# Surrogate-model predictions for possibly hypothetical materials (not first-principles results)

hexagonal MoSe₂ (0001)/rhombohedral BaTiF₆ (11-20) junction; ML-r2SCAN+rVV10 (remark: this method failed a lab check); work of interfacial separation 0.22 J/m2
cubic Ar (100)/tetragonal SnO₂ (100) junction; ML-r2SCAN+rVV10 (remark: this method failed a lab check); work of interfacial separation 0.13 J/m2